Estimates, from a fitted model

# ML-estimated bulk modulus K [GPa]; ML-estimated heat of formation [eV/atom]; ML-estimated shear modulus [gigapascals]
LuLiO3 | 103, -2.67, 59
B$_2$Bi$_2$Gd$_2$HfO$_{11}$ | 118, -2.80, 53
La$_3$V$_2$C$_6$ | 128, -0.40, 68
TaCrFeCo | 229, -0.14, 87
BeLaSbS | 72, -1.28, 38.7
Zn$_{0.93}$Be$_{0.07}$Te | 52, -0.59, 24.7
Cs$_2$ZnI$_4$ [Pna2$_1$] | 9.4, -1.40, 4.80
NdCd$_2$Rh | 81, -0.49, 26.2
Nd$_3$P$_3$C$_2$O$_{16}$ | 103, -2.90, 44.3
Co$_2$O | 163, -0.69, 45.2
VZnAu | 139, -0.16, 52
NiIrO$_3$ [Cmcm] | 210, -1.03, 71
CeGe2Si2 | 86, -0.45, 47.2
Al0.66Fe0.34O2H | 129, -2.19, 74
TiAlVCo | 153, -0.39, 75
Ti$_{2.86}$N$_{2.8}$O$_{1.2}$ | 231, -2.06, 117
LaIn2Ag | 63, -0.48, 28.4
Ti$_{0.98}$Sc$_{0.02}$C$_{0.98}$ [Fm$\bar{3}$m] | 240, -0.97, 190
Yb$_2$Si | 47.9, -0.59, 25.4
Sr(SbCl$_6$)Cl | 15.6, -1.51, 7.0
SrLi2Ta4TeO15 | 127, -2.72, 68
Ba$_{0.007}$Mg$_{0.96}$Cu$_{0.03}$Pb$_{0.003}$CO$_3$ | 110, -2.26, 60
Ba$_2$Mn$_3$O$_8$ | 113, -2.44, 48.2
Ca$_4$CoO$_6$ | 129, -2.71, 63
SrZrTlF$_7$ | 41.1, -3.63, 20.4
KInSi$_2$O$_6$ | 86, -2.74, 50.1
BaFe$_4$P$_{11.92}$Au$_{0.08}$ [Im$\bar{3}$] | 144, -0.55, 114
SnW$_{10}$O$_{15}$ | 194, -1.66, 62
Ba3CoIr2S9 | 59, -1.21, 25.5
Nb$_{0.95}$Mn$_{0.05}$ [Im$\bar{3}$m] | 180, -0.03, 37.5
Pd2Sb | 132, -0.50, 23.4